ML-r²SCAN+rVV10 with HSE06 band edges predicts that the monolayer α-In$_{2}$Se$_{3}$ (octahedral In down)/Cu(111) interface (remark: this method failed a lab check) has an electron barrier height of -0.49 eV. ML-r²SCAN+rVV10 with HSE06 band edges predicts that monolayer phosphorene on Ti(0001) (remark: this method failed a lab check) has an electron barrier height of 0.84 eV. ML-r²SCAN+rVV10 with HSE06 band edges gives the monolayer MoTe$_{2}$/MoSi$_{2}$(110) interface (remark: this method failed a lab check) an electron barrier height of 0.51 eV. ML-r²SCAN+rVV10 with HSE06 band edges gives monolayer phosphorene on 1T-TaSe2 (remark: this method failed a lab check) an electron barrier height of 1.11 eV. ML-r²SCAN+rVV10 with HSE06 band edges gives the monolayer PtSe$_{2}$/WSi$_{2}$(110) interface (remark: this method failed a lab check) an electron barrier height of 0.91 eV. ML-r²SCAN+rVV10 with HSE06 band edges gives the monolayer SnS$_{2}$/Ti$_{2}$CCl$_{2}$ interface (remark: this method failed a lab check) an electron barrier height of 0.25 eV. ML-r²SCAN+rVV10 with HSE06 band edges gives monolayer GaTe on Rh(110) (remark: this method failed a lab check) an electron barrier height of 0.86 eV. ML-r²SCAN+rVV10 with HSE06 band edges gives the monolayer SnS$_{2}$/Ca$_{2}$N interface (remark: this method failed a lab check) an electron barrier height of 0.14 eV. ML-r²SCAN+rVV10 with HSE06 band edges predicts that the monolayer WSe$_{2}$/Ni(110) interface (remark: this method failed a lab check) has an electron barrier height of 0.79 eV. ML-r²SCAN+rVV10 with HSE06 band edges gives the monolayer WSi$_{2}$N$_{4}$/Pt$_{3}$Sn(111) interface (remark: this method failed a lab check) an electron barrier height of 1.56 eV. ML-r²SCAN+rVV10 with HSE06 band edges gives monolayer SnSe on Ir(110) (remark: this method failed a lab check) an electron barrier height of 0.58 eV. ML-r²SCAN+rVV10 with HSE06 band edges predicts that the monolayer WSe$_{2}$/CoSi$_{2}$(111) interface (remark: this method failed a lab check) has an electron barrier height of 1.49 eV. ML-r²SCAN+rVV10 with HSE06 band edges gives monolayer SnS2 on Al(110) (remark: this method failed a lab check) an electron barrier height of 0.89 eV. ML-r²SCAN+rVV10 with HSE06 band edges predicts that monolayer h-BN on Pd(111) (remark: this method failed a lab check) has an electron barrier height of 3.26 eV. ML-r²SCAN+rVV10 with HSE06 band edges predicts that the monolayer HfS$_{2}$/Al(100) interface (remark: this method failed a lab check) has an electron barrier height of 0.31 eV. ML-r²SCAN+rVV10 with HSE06 band edges predicts that the monolayer h-BN/Ti$_{3}$C$_{2}$Cl$_{2}$ interface (remark: this method failed a lab check) has an electron barrier height of 3.57 eV. ML-r²SCAN+rVV10 with HSE06 band edges predicts that monolayer ZrNCl on NiSi2(110) (remark: this method failed a lab check) has an electron barrier height of 0.27 eV. ML-r²SCAN+rVV10 with HSE06 band edges predicts that the monolayer GeS/HfTe$_{2}$ interface (remark: this method failed a lab check) has an electron barrier height of 1.72 eV. ML-r²SCAN+rVV10 with HSE06 band edges predicts that the monolayer InSe/Ti(10$\bar{1}$1) interface (remark: this method failed a lab check) has an electron barrier height of 0.91 eV. ML-r²SCAN+rVV10 with HSE06 band edges gives the monolayer MoSSe (S side down)/TiC(100) interface (remark: this method failed a lab check) an electron barrier height of 0.35 eV. ML-r²SCAN+rVV10 with HSE06 band edges predicts that the monolayer antimonene/Ta(100) interface (remark: this method failed a lab check) has an electron barrier height of 1.18 eV. ML-r²SCAN+rVV10 with HSE06 band edges predicts that monolayer arsenene on VTe2 (remark: this method failed a lab check) has an electron barrier height of 1.19 eV. ML-r²SCAN+rVV10 with HSE06 band edges gives monolayer phosphorene on Nb(110) (remark: this method failed a lab check) an electron barrier height of 0.60 eV. ML-r²SCAN+rVV10 with HSE06 band edges gives the monolayer phosphorene/VN(100) interface (remark: this method failed a lab check) an electron barrier height of 0.21 eV. ML-r²SCAN+rVV10 with HSE06 band edges predicts that the monolayer ZrNCl/In(001) interface (remark: this method failed a lab check) has an electron barrier height of 0.18 eV. ML-r²SCAN+rVV10 with HSE06 band edges predicts that monolayer BiOI on PdBi2 (remark: this method failed a lab check) has an electron barrier height of -0.48 eV. ML-r²SCAN+rVV10 with HSE06 band edges gives the monolayer PdSe$_{2}$/Cu(100) interface (remark: this method failed a lab check) an electron barrier height of 0.89 eV. ML-r²SCAN+rVV10 with HSE06 band edges predicts that the monolayer InSe/IrTe$_{2}$ interface (remark: this method failed a lab check) has an electron barrier height of 0.84 eV. ML-r²SCAN+rVV10 with HSE06 band edges predicts that monolayer MoTe2 on Sb(01-12) (remark: this method failed a lab check) has an electron barrier height of 0.53 eV. ML-r²SCAN+rVV10 with HSE06 band edges predicts that the monolayer PtTe$_{2}$/TaC(100) interface (remark: this method failed a lab check) has an electron barrier height of 0.53 eV. ML-r²SCAN+rVV10 with HSE06 band edges gives the monolayer WSSe (Se side down)/HfSiS interface (remark: this method failed a lab check) an electron barrier height of 1.48 eV. ML-r²SCAN+rVV10 with HSE06 band edges gives the monolayer GeS/Ti$_{2}$CCl$_{2}$ interface (remark: this method failed a lab check) an electron barrier height of 1.59 eV.